Surrogate-model predictions

surrogate r2SCAN meta-GGA run on Cu2O in Pn-3m, S migration by the interstitial mechanism, cuprite, charge 0 finished: migration barrier = 0.52 eV